# Surrogate-model predictions for materials that may not exist (not first-principles results)

Task: estimate the ML-r2SCAN+U result for CaMgF4 (#15).
Answer: phonon band centre 292 cm⁻¹

Q: What does ML-r2SCAN+U give for Mg2MnVO4 (#10)?
A: The phonon band centre is 354 cm⁻¹.

Q: What does ML-r2SCAN+rVV10 give for WTiS5 (#11)?
A: The phonon band centre is 250 cm⁻¹.

Task: estimate the ML-r2SCAN+U result for Ca3Mg2Si4O14 (#15).
Answer: phonon band centre 456 cm⁻¹

Q: What does ML-r2SCAN give for Ba3Au2Cu2P4 (P-3m1)?
A: The phonon band centre is 144 cm⁻¹.

Task: estimate the ML-r2SCAN+rVV10 result for C32H30N4O10 (P-1).
Answer: phonon band centre 1122 cm⁻¹

Q: What does ML-r2SCAN give for CrWO6 (#14)?
A: The phonon band centre is 415 cm⁻¹.

Q: What does ML-r2SCAN give for Lu2Zr2O7 (#43)?
A: The phonon band centre is 336 cm⁻¹.

Task: estimate the ML-r2SCAN+rVV10 result for Al3SeF7 (P3m1).
Answer: phonon band centre 352 cm⁻¹

Task: estimate the ML-r2SCAN+rVV10 result for Cs12K9Rb6Al2InSb12 (P21).
Answer: phonon band centre 84 cm⁻¹

Q: What does ML-r2SCAN give for YScSi2O7 (#5)?
A: The phonon band centre is 465 cm⁻¹.

Q: What does ML-r2SCAN give for lanthanum gallate (#62)?
A: The phonon band centre is 313 cm⁻¹.

Q: What does ML-r2SCAN give for Cu3FeS4 (#215)?
A: The phonon band centre is 211 cm⁻¹.

Q: What does ML-r2SCAN+rVV10 give for rubidium niobate (#148)?
A: The phonon band centre is 323 cm⁻¹.

Q: What does ML-r2SCAN give for LaNi2SbP (#129)?
A: The phonon band centre is 163 cm⁻¹.

Task: estimate the ML-r2SCAN result for Na8Zn3HgP2S5 (C2/c).
Answer: phonon band centre 170 cm⁻¹

Q: What does ML-r2SCAN give for Na2Al4FeAsO11 (#14)?
A: The phonon band centre is 435 cm⁻¹.

Task: estimate the ML-r2SCAN result for Mn3Ge2 (#166).
Answer: phonon band centre 183 cm⁻¹

Q: What does ML-r2SCAN give for PbFCl-type neodymium oxychloride?
A: The phonon band centre is 237 cm⁻¹.

Q: What does ML-r2SCAN give for KTaTeO4 (#2)?
A: The phonon band centre is 307 cm⁻¹.

Task: estimate the ML-r2SCAN result for Mn5Zn6 (#12).
Answer: phonon band centre 155 cm⁻¹

Task: estimate the ML-r2SCAN result for C12H21NO4 (P1).
Answer: phonon band centre 1122 cm⁻¹

Q: What does ML-r2SCAN give for YbCGa5 (#123)?
A: The phonon band centre is 189 cm⁻¹.

Q: What does ML-r2SCAN give for NaZnH3 (#14)?
A: The phonon band centre is 634 cm⁻¹.